Note: every value here is a machine-learned estimate of the named method's result; none was calculated or measured. Some random noise has been added.

Here the complex binding energy (sum of the two neutral formation energies minus that of the neutral pair) for substitutional Mg on the Si site as a nearest neighbour of the Ni_Si substitutional defect in SiGe (F-43m) is given by ML-estimated HSE06 as about 0.5 eV.
The ML-estimated r2SCAN segregation energy (final minus initial energy as the dopant leaves the semiconductor interior for the best interface site) for the S interstitial where Hf5Si3 meets Ge(111) (remark: an idealized interface) is -4.5 eV.
As for TiN(001)/polar orthorhombic hafnia-type ZrO2(100) with 7.8 atoms/nm² of H between film and substrate (remark: this method failed a lab check: a work of adhesion's change between two substrates), the relaxed film-substrate work of separation with ML-estimated r2SCAN+rVV10 comes out at about 1.64 J/m2.
For the interstitial trapping energy (energy before capture minus energy after, neutral charge states throughout) for the C_i defect attached to a vacancy whose nearest neighbours include one S in Ge (Fd-3m), the ML-estimated HSE06 value is 3.77 eV.
